Estimated by a model fitted to DFT

{"formula": "monoclinic HfO2", "case": "N_O substitution beside As on the O site", "xc": "estimated HSE06", "complex binding energy, As_O(+3) + N_O(-1) → As_O–N_O(+2) [eV]": 2.58}